Zr18TiTe17 [C2] was studied in ML-r2SCAN meta-GGA, where its largest gap in the phonon spectrum equals 4 1/cm.
Sr2PaGa3Co2Ni2 [Pm] was studied in ML-r2SCAN meta-GGA, where its elastic constant C33 equals 94 GPa.
Within ML-r2SCAN meta-GGA, MgAlCrO4 [Imma] is found to have an E(lowest non-FM order) − E(FM) of -23 meV per magnetic atom.
Mg2Pd2Al [Immm] was studied in ML-r2SCAN meta-GGA, where its 700–1350 nm absorption cross section per volume of a sphere in water in the small-particle limit equals 3.89 μm²/μm³.
FeGaO(SeO4) [P3m1] was studied in ML-r2SCAN+U and HSE06, where its linear birefringence equals 0.172.
Within ML-r2SCAN meta-GGA, HfTl2Sb3P4 [Cmcm] is found to have an ε2 at 1.25 eV excluding the intraband (Drude) term of 19.0.
melt-quenched amorphous Zr0.89Al0.11O0.481N0.976 was studied in ML-r2SCAN+rVV10 (remark: a learned potential made the glass), where its mean cation coordination number equals 5.60.
Within ML-r2SCAN meta-GGA, Ca3La2Mg2Ag2Pt2 [Pmm2] is found to have a ⟨ε2^inter⟩ (800–2500 nm) of 40.0.
Within ML-r2SCAN meta-GGA, PtPd2In4 [I4/mmm] is found to have an ε2 at 1.5 eV excluding the intraband (Drude) term of 8.3.
V12Sb3RhO36 [P-1] was studied in ML-r2SCAN+SOC, where its conduction-band spin-splitting coefficient α equals 0.0000 eV Å.
CsBa2Fe2F11(001) surface [I4/mmm] was studied in ML-r2SCAN+U, where its energy of filled surface states above the top of the valence band equals 0.219 eV.
Within ML-r2SCAN meta-GGA, Sc8IrAu2 [C2/m] is found to have a longitudinal wave velocity of 4.63 km s⁻¹.